These calculated values have been blurred a little, so none is exact.

The table lists the approximate DFT-HSE06 relative energy (Ge site in bulk-like Si0.5Ge0.5 vs. main interface site) for Bi_Ge or Bi_Si at the Si0.5Ge0.5/Si(001) interface (1.69×10¹⁴ per cm²) (remark: the alloy is an ordered stand-in) as 0.0 eV.
In the case of diffusion of interstitial chlorine in α-quartz germanium(IV) oxide (P3121, singly positive), the migration barrier height along [0 0 1] from approximate DFT-HSE06 is about 0.90 eV.
The transition level (2-/4-) above E_v for Si on Hf's site next to Sr on Hf's site in HfO2 (Pca21) (remark: some electrons of Si_Hf–Sr_Hf(-4) may be the host's own), according to approximate PBE0, is about 5.58 eV.
Our approximate DFT-HSE06 estimate of the metastable transition level (6+/5+) below E_c for the sulfur–sulfur complex (S_O–S_O) in monoclinic hafnium(IV) oxide (remark: S_O–S_O(+6) may not be converged; the host may rearrange around S_O–S_O(+6); a level of S_O–S_O may be missing) is 4.22 eV.
For interfacial In occupying Al or Ga lattice sites in the Al0.5Ga0.5As/GaAs(001) heterostructure (1.56×10¹⁴ per cm²), approximate DFT-HSE06 gives the relative energy (Ga site in bulk-like GaAs vs. main interface site) as 0.05 eV.
The approximate DFT-HSE06 prediction for the association energy for neutral pair from neutral constituents (isolated defects minus complex) of the vacancy–magnesium complex (V_O–Mg_Si) in α-quartz silicon(IV) oxide (P3221) (remark: the host may rearrange around Mg_Si(0)) is 5.5 eV.
